Output of a DFT surrogate for possibly hypothetical materials (not simulated directly).

ZrNbTe₄ in P2/m, No. 10; ML-r2SCAN+rVV10; estimated bandgap energy: 0.00 eV
CsZr5N6 in P63/mmc; ML-r2SCAN+rVV10; plasma frequency ωp: 3.45 eV
(101̄)-oriented Ba₂V₂Po₂O₁₁ surface in P2₁/m, No. 11, from the bulk band edges; ML-HSE; VBM depth below vacuum: 7.01 eV
Al₂O₃–SiO₂–ZrO₂ glass (30.7 mol% Al₂O₃, 48.4 mol% SiO₂, 20.9 mol% ZrO₂); ML-r2SCAN+rVV10 (remark: a learned potential made the glass); density: 3.18 g/cm3
FrKMg₂H₆ in Pm3̄m, No. 221; ML-r²SCAN; electronic part of the relative permittivity (εel): 3.61
CaLa₂MgTi₂N₆ in Fddd, No. 70; ML-GW (G0W0 from r2SCAN); estimated bandgap energy: 1.55 eV
La₆Y₆InCo₂₆Sn in P31m, No. 157; ML-r²SCAN; plasma frequency ωp: 1.75 eV
V₂O₅ (vanadia) in Pmmn, No. 59, N_O; ML-HSE (remark: further charges may be stable); trap level Et − Ev (1+/0): 1.38 eV